Estimates, from a fitted model

Each compound, then its ML-estimated incompressibility [GPa]
In2Cu2GeSe6: 43
NLi4Sb4O6Cl: 38
Ni2Mo3C0.73N0.27: 330
Tl1.88Ca0.12Mn2O7 (Fd-3m, No. 227): 200
AlCoSn14 (Imma, No. 74): 57
Ni3Pd4: 180
Ba(AsO3)2: 90
Li2MnF4: 67